Formula; Space group; Method; Surface energy [J/m²]
ZrScRe3Os(21-30) slab; P6_3mc; ML-r2SCAN meta-GGA; 2.9